Does anyone have the ML-estimated band gap of NdLi(SeO4)2 handy?
It's 4.9 eV.

Does anyone have the ML-estimated cell parameter a of RbTa₄O₆ (rubidium tantalum oxide) (#123) handy?
It's 0.3162 nm.

Does anyone have the ML-estimated Debye temperature of Re₃Si₇ (rhenium silicide) (#63) handy?
It's 510 K.

Does anyone have the ML-estimated Debye temperature of intermetallic SrCu handy?
It's 170 K.